Approximate values from a learned model for real and hypothetical materials.

Calculations on a Ga0.6875In0.3125As/In0.25Al0.375Ga0.375As0.375P0.625 heterostructure (substrate: GaAs(001)) with ML-HSE06 with spin–orbit coupling (remark: this method failed a lab check) yield a CBO (In0.25Al0.375Ga0.375As0.375P0.625 relative to In0.3125Ga0.6875As) of 0.55 eV.